Learned estimates of DFT results for real and hypothetical materials (not first-principles results).

We ran ML-r2SCAN+rVV10 on Pm-3m PdCu3(100) on Pnma IrGe(001) (remark: this method failed a lab check) and found that its ideal work of separation is 3.04 J m-2.
When C2H9N4O5As (P-1) is calculated with ML-r2SCAN+rVV10, the E_form is -0.72 eV/atom.
When F-43m BN(110)/R-3m SrCN2(01-12) is calculated with ML-r2SCAN+rVV10 (remark: this method failed a lab check), the ideal work of separation is 1.04 J m-2.
We ran ML-PBEsol on Li2BaSiS4 (I-42m) and found that its bulk modulus K is 43.6 GPa.